Ba3P2Se8 (P21/c), N on Se's site by ML-HSE06 (remark: further charges may be stable) → transition level above valence band (0/-1) 0.6 eV
CuIn2AsTe2 (I-4m2, no. 119), W-for-Te substitution by ML-r2SCAN with HSE06 band edges (remark: further charges may be stable) → transition level above valence band (0/-1) 0.4 eV
SiSe2 (P2_1/c, no. 14), N-for-Se substitution by ML-DD-RSH-CAM (remark: further charges may be stable) → transition level above valence band (0/-1) 1.2 eV
Si2TeSe3 (P4_2nm, no. 102), antisite Se on the Si sublattice by ML-DD-RSH-CAM (remark: further charges may be stable) → transition level above valence band (0/-1) 1.5 eV
Ca4Bi2O9 (R-3c, no. 167), N-for-O substitution by ML-r2SCAN with HSE06 band edges (remark: further charges may be stable) → transition level above valence band (0/-1) 2.2 eV
BaZnTeS (C222_1, no. 20), Sb-for-Te substitution by ML-r2SCAN+rVV10 with HSE06 band edges (remark: further charges may be stable) → transition level above valence band (0/-1) 0.7 eV
BeCl2 (Ibam, no. 72), In-for-Cl substitution by ML-HSE06 (remark: further charges may be stable) → transition level above valence band (0/-1) 5.2 eV
SrLaSbTe (R3m, no. 160), C-for-Sb substitution by ML-r2SCAN+rVV10 with HSE06 band edges (remark: further charges may be stable) → transition level above valence band (0/-1) 0.2 eV